Learned estimates of DFT results for real and hypothetical materials.

ML-r2SCAN shifted to the HSE06 gap predicts that trigonal BaHg2F6 (P-31m, #162) has an optical constant n at 589 nm of 1.59.

ML-r2SCAN shifted to the HSE06 gap gives orthorhombic Ca5Sc6Zn3H6O20 (Cmce, #64) an optical constant n at 589 nm of 1.88.

ML-r2SCAN shifted to the HSE06 gap predicts that orthorhombic Ta2Mg3Te8 (Pbam, #55) has an optical constant n at 589 nm of 3.37.

ML-r2SCAN shifted to the HSE06 gap gives orthorhombic Y3TaO7 (Fddd, #70) an optical constant n at 589 nm of 2.03.

ML-r2SCAN+rVV10 shifted to the HSE06 gap predicts that monoclinic Ac2HO2Cl3 (C2/c, #15) has an optical constant n at 589 nm of 1.87.

ML-r2SCAN+rVV10 shifted to the HSE06 gap predicts that monoclinic C6H6HgN8O4 (C2/c, #15) has an optical constant n at 589 nm of 1.78.

ML-r2SCAN+rVV10 shifted to the HSE06 gap gives orthorhombic cadmium(II) telluride (Pbca, #61) an optical constant n at 589 nm of 3.02.

ML-r2SCAN shifted to the HSE06 gap predicts that trigonal CsAl(SeO4)2 (P-3, #147) has an optical constant n at 589 nm of 1.66.

ML-r2SCAN shifted to the HSE06 gap gives rhombohedral Ge2O3 (R-3c, #167) an optical constant n at 589 nm of 2.06.

ML-r2SCAN+U shifted to the HSE06 gap predicts that monoclinic IrMg(BO3)2 (Cm, #8) has an optical constant n at 589 nm of 1.85.

ML-r2SCAN shifted to the HSE06 gap gives hexagonal Th2V6O19 (P63/mcm, #193) an optical constant n at 589 nm of 2.10.

ML-r2SCAN shifted to the HSE06 gap predicts that K3Cu3P2 (R-3m) has an optical constant n at 589 nm of 3.18.

ML-r2SCAN+U shifted to the HSE06 gap predicts that orthorhombic TmInVO4 (Imma, #74) has an optical constant n at 589 nm of 2.13.

ML-r2SCAN shifted to the HSE06 gap + spin-orbit coupling predicts that hexagonal WMo3As2Se6 (P-6m2, #187) has an optical constant n at 589 nm of 4.51.

ML-r2SCAN+rVV10 shifted to the HSE06 gap gives monoclinic KCuF (C2/m, #12) an optical constant n at 589 nm of 2.23.

ML-r2SCAN+rVV10 shifted to the HSE06 gap gives hexagonal Sn(NH3)2Br (P-6, #174) an optical constant n at 589 nm of 2.01.